Predictions of a model fitted to DFT for known or invented materials.

With ML-r2SCAN, we obtain for Lu2Tb2C3 in R3m a highest figure of merit for piezoelectric energy harvesting of 12.07 GPa.

Calculations on In3Mg3Pb3Na2KO12 in P2/m with ML-r2SCAN yield a Young's modulus of elasticity of 121 GPa.

Calculations on Ti3Mg2O8 in P-4m2 with ML-r2SCAN yield a refractive index anisotropy (Δn) of 0.277.

Calculations on Sm4N2S3 in C2/m with ML-r2SCAN yield a Fröhlich coupling constant α for holes of 1.72.

With ML-r2SCAN, we obtain for Ni3C2 in P-3m1 a reflectance at 650 nm of 53.2 %.

Calculations on OsRh2Ir2Pt in P4mm with ML-r2SCAN yield a Young's modulus of elasticity of 482 GPa.

Calculations on amorphous In63Si28Ge9 oxide with ML-r2SCAN with HSE06's shift (remark: a learned potential made the glass; this method failed a lab check) yield a RI at 633 nm of 1.884.

Calculations on Ti3MoPd2 in Cmmm with ML-r2SCAN yield an elastic tensor component C11 of 258 GPa.

With ML-r2SCAN, we obtain for Ba3Mg5V6Ga17Ag2 in I4/mmm a ρλ along the worst axis of 112 ×10⁻¹⁶ Ω m².

With ML-r2SCAN with HSE06 band edges, we obtain for a gadolinium-on-tungsten substitution (GdW) in W2La2O9 in P-1 (under the most favorable growth conditions for the defect) (remark: further charges may be stable) a defect formation energy of the +1 charge state for EF at the valence band edge of 3.02 eV.

Calculations on Sn3I2Br4O3 in C2/c with ML-r2SCAN+rVV10 yield a me*[001] of 0.41 m_e.

With ML-r2SCAN+rVV10, we obtain for a ZnAl2O4 (111) (Fd-3m)/KLaO2 (0001) (R-3m) junction a shortest interfacial contact distance of 1.82 Å.